Estimates, from a fitted model

# ML-estimated band gap [electron volts]; ML-estimated melting point [K]; ML-estimated formation enthalpy [eV/atom]; ML-estimated coefficient of thermal conductivity [W m⁻¹ K⁻¹]; ML-estimated high-frequency dielectric constant
CoGe34O4, 0.86 814 -0.19 5.2 15.8
RbInMo2O6, 1.41 1511 -2.00 4.60 5.3
KTmS1.97Se0.03, 3.91 1887 -2.16 3.38 4.47
Zn0.01Hg0.99Cl2, 4.35 540 -0.78 0.57 3.48
Ti3Nd2Rb2O10, 3.39 1771 -3.28 1.68 4.44
Rb2W2O7, 3.59 1147 -2.31 1.45 3.74
RbYb0.94Fe0.06O2, 4.00 1891 -2.89 2.70 3.49
Zn0.6Mn0.4SiN2, 3.88 1819 -1.03 10.1 4.59